# Predictions of a model fitted to DFT for possibly hypothetical materials

amorphous Ge20Ag15Al22Se43 by ML-r2SCAN with HSE06's shift (remark: a learned potential made the glass; this method failed a lab check) -> estimated Tauc bandgap E_g 1.21 eV